# Surrogate-model predictions

Calculations on Ru as a dilute alloying solute in hexagonal Ti (titanium) in P63/mmc with ML-r2SCAN yield a solution energy relative to the elemental solute of -0.23 eV.

Calculations on As as a dilute alloying solute in hexagonal Hf (hafnium metal) in P63/mmc with ML-r2SCAN yield a solution energy relative to the elemental solute of -0.75 eV.

Calculations on La as a dilute alloying solute in Pd (palladium) with ML-r2SCAN yield a solution energy relative to the elemental solute of -2.61 eV.

Calculations on Pt as a dilute alloying solute in bcc elemental gallium in Im-3m with ML-r2SCAN yield a solution energy relative to the elemental solute of -1.21 eV.

Calculations on Y as a dilute alloying solute in cubic Ir (iridium) in Im-3m with ML-r2SCAN yield a solution energy relative to the elemental solute of -0.88 eV.

With ML-r2SCAN, we obtain for a dilute S solute in Nb in Im-3m a solution energy relative to the elemental solute of -0.95 eV.

With ML-r2SCAN, we obtain for a dilute Ga solute in Fe in Im-3m a solution energy relative to the elemental solute of -0.40 eV.

Calculations on Pt as a dilute alloying solute in Au (gold) with ML-r2SCAN yield a solution energy relative to the elemental solute of 0.05 eV.

Calculations on a dilute Hf solute in Cr in P63/mmc with ML-r2SCAN yield a solution energy relative to the elemental solute of 1.04 eV.